Calculated results with some random noise added

approximate HSE06 run on HfZrO4 in Pc, N on O's site next to Y on Hf's site, an ordered alloy finished: energy of the 0/-2 transition below the conduction band bottom = 3.32 eV
approximate HSE06 run on InGaZnO4 in P2/m, complex of F on the O site and W at an In site, an ordered alloy (remark: F_O–W_In(+4) may not be converged) finished: distance of the +4/+3 level below the conduction band = 1.32 eV
approximate HSE06 run on monoclinic HfO2, nearest-neighbour configuration of C occupying one O site and the Sr-on-Hf substitution finished: depth of the -1/-2 level below the CBM = 2.25 eV
approximate HSE06 run on diamond cubic Si, Te in place of one Si atom beside Se substituting for Si finished: +1/0 thermodynamic level below the CBM = 0.37 eV